Surrogate-model predictions

4H-SiC (P63mc), P_C-V_Si pair by estimated HSE06 → binding energy (positive if they attract) (P_C(+1) + v_Si(-4) → P_C–v_Si(-3)) 3.77 eV
polar orthorhombic HfO2, substitutional Zr on the Hf site adjacent to Br occupying one O site by surrogate HSE06 → binding energy (attraction positive) for Br_O(+3) + Zr_Hf(0) → Br_O–Zr_Hf(+3) 0.02 eV